Approximate values: calculated results with some random noise added.

Modelling the Ge(La)–V(O) pair in A-lanthanum sesquioxide with approximate HSE06, one finds that the association energy (energy released on pairing) for E_F = E_v + E_g/2 is about 0.2 eV.
Modelling the Al(Ti)–V(Sr) pair in tetragonal strontium titanium trioxide (remark: sensitive to the host's soft mode; the perfect host can distort, which the reference lacks; the host may rearrange around Al_Ti–v_Sr(0); the host may rearrange around v_Sr(0)) with approximate HSE06, one finds that the association energy (energy released on pairing) for Al(Ti)^{0} + V(Sr)^{0} -> (Al(Ti)-V(Sr))^{0} is about 0.50 eV.
Approximate HSE06 puts the association energy (energy released on pairing) for N(O)^{-} + Cu(i)^{-} -> (N(O)-Cu(i))^{2-} for the N(O)–Cu(i) pair in α-aluminum(III) oxide (remark: the host may rearrange around N_O–Cu_i(-2); the host may rearrange around Cu_i(-1)) at 0.20 eV.
The approximate PBE0 prediction for the association energy (energy released on pairing) for Zr(Y)^{+} + Zr(Y)^{+} -> (Zr(Y)-Zr(Y))^{2+} of the Zr(Y)–Zr(Y) pair in cubic yttrium sesquioxide is -0.28 eV.
The approximate PBE0 prediction for the association energy (energy released on pairing) for N(O)^{-} + H(i)^{+} -> (N(O)-H(i))^{0} of the N(O)–H(i) pair in β-gallium sesquioxide is about 1.6 eV.
Applied to the Mg(Hf)–Sn(Hf) pair in baddeleyite-type hafnium(IV) oxide, approximate HSE06 gives the association energy (energy released on pairing) for n-type limit, E_F = E_c as about -0.69 eV.
Turning to the N(O)–Sr(La) pair in rhombohedral lanthanum aluminium oxide (R-3c, #167), the approximate PBE0 association energy (energy released on pairing) for N(O)^{-} + Sr(La)^{-} -> (N(O)-Sr(La))^{2-} amounts to about -0.31 eV.
The approximate HSE06 prediction for the association energy (energy released on pairing) for S(O)^{0} + H(i)^{+} -> (S(O)-H(i))^{+} of the S(O)–H(i) pair in zinc monoxide is about 0.25 eV.
[approximate HSE06] The association energy (energy released on pairing) for Te(Si)^{2+} + Zn(Si)^{-} -> (Te(Si)-Zn(Si))^{+} for the Te(Si)–Zn(Si) pair in elemental silicon is 1.92 eV.
The entry for the F(O)–Hf(In) pair in monoclinic indium gallium zinc oxide (P2/m, #10, ordered alloy) records the approximate PBE0 association energy (energy released on pairing) for F(O)^{+} + Hf(In)^{+} -> (F(O)-Hf(In))^{2+} as -0.15 eV.
